* Pt5Si2(231) surface (space group I4/m): ML-r2SCAN meta-GGA surface energy 1.5 J/m²
* amorphous Co45W29B18Ta8: ML-r2SCAN meta-GGA (remark: a learned potential made the glass) density 13.6 g/cm³